# A fitted model's guesses for possibly hypothetical materials (not calculations)

[ML-r²SCAN with HSE06 band edges] BiVO4 (P21/c), interstitial V (remark: further charges may be stable): (−/0) defect level above the top of the valence band = 3.13 eV
[ML-HSE06] Ba13RaSb6O7 (Pnma): predicted band gap = 1.50 eV
[ML-r²SCAN+rVV10 with HSE06 band edges] trigonal Ta2C(0001)/tetragonal SnO(001) (remark: this method failed a lab check): n-type SBH = -0.10 eV
[ML-r²SCAN] YRuIrGe2 (I-4m2): modulus of rigidity = 82 GPa